Machine-learning estimates, not calculations

{"compound": "I4/mmm TiAl3(101)/R-3m SmSI(0001) junction", "method": "surrogate r2SCAN+rVV10", "remark": "this method failed a lab check: work of separation", "interfacial work of separation [J/m^2]": 0.5}
{"compound": "P3121 BeF2(10-10) on R-3 ZnTiO3(0001)", "method": "surrogate r2SCAN+rVV10", "interfacial work of separation [J/m^2]": 1.05}
{"compound": "P42/mnm IrO2(110) on Fm-3m PtIn2(110)", "method": "surrogate r2SCAN+rVV10", "interfacial work of separation [J/m^2]": 2.47}
{"compound": "Pbcn W2C(101) on Pm-3n W(111)", "method": "surrogate r2SCAN+rVV10", "interfacial work of separation [J/m^2]": 6.39}
{"compound": "AlF3(11−20) (rhombohedral trifluoride structure)/Pt(001) interface", "method": "surrogate r2SCAN+rVV10", "remark": "this method failed a lab check: a work of adhesion's change between two substrates", "interfacial work of separation [J/m^2]": 0.28}
{"compound": "P63/mmc WSe2(0001) on R-3 MgPSe3(0001)", "method": "surrogate r2SCAN+rVV10", "interfacial work of separation [J/m^2]": 0.27}
{"compound": "P4/mmm FePt(100)/P-6m2 WN(10-12) junction", "method": "surrogate r2SCAN+rVV10", "interfacial work of separation [J/m^2]": 4.52}
{"compound": "P4/mmm Sr2Nb5O9(001) on Cmme Pb2OClF(010)", "method": "surrogate r2SCAN+rVV10", "remark": "this method failed a lab check: work of separation", "interfacial work of separation [J/m^2]": 0.8}
{"compound": "Im-3m Mo(111)/Cmcm TiSi2(021) junction", "method": "surrogate r2SCAN+rVV10", "interfacial work of separation [J/m^2]": 4.42}
{"compound": "MgSiN2(100) (β-NaFeO2 structure)/CuPd(110) interface", "method": "surrogate r2SCAN+rVV10", "remark": "this method failed its lab check", "interfacial work of separation [J/m^2]": 2.11}
{"compound": "Fm-3m Co2FeGa(111) on Fm-3m CdF2(111)", "method": "surrogate r2SCAN+rVV10", "remark": "this method failed a lab check: work of separation", "interfacial work of separation [J/m^2]": 1.41}
{"compound": "P-3m1 SnSe2(0001)/Pnma TlF3(101) junction", "method": "surrogate r2SCAN+rVV10", "interfacial work of separation [J/m^2]": 0.39}